Surrogate-model predictions

crystal, symmetry, case, method, remark, result
wurtzite GaN, P63mc, one Al atom in place of a host Ga atom immediately neighbouring the O interstitial, ML-HSE06, -, neutral-state association energy 0.31 eV
beta-Ga2O3, C2/m, Na_Ga-Cl_i pair, ML-estimated HSE06, shallow levels aren't counted, transition level above valence band (0/-1) 1.13 eV
ZrO2, -, "B_Zr with a neighbouring V_Zr, q = -5, tetragonal", surrogate r2SCAN, -, energy barrier for diffusion (excluding formation) 2.26 eV
bixbyite In2O3, Ia-3, Na on In's site next to Y on In's site, ML-estimated HSE06, shallow levels aren't counted, ε(+1/0) − E_V 0.38 eV